Task: estimate the ML-r2SCAN+rVV10 result for CuBa2O2IBr [P-1, #2].
Answer: hole eff. mass 1.41 mₑ

Q: What does ML-r2SCAN+rVV10 give for Ge5H8Cu2S4 [Pna21, #33]?
A: The hole eff. mass is 1.75 mₑ.

Q: What does ML-r2SCAN+rVV10 give for CdH2SCl2 [Cmc21, #36]?
A: The hole eff. mass is 2.76 mₑ.

Q: What does ML-r2SCAN+rVV10 give for C4H6Cl4N2S [P-1, #2]?
A: The hole eff. mass is 7.5 mₑ.